crystal; symmetry; functional; 650 nm reflectance [%]
Zr6WAl2; P-62m; ML-DFT (r2SCAN); 55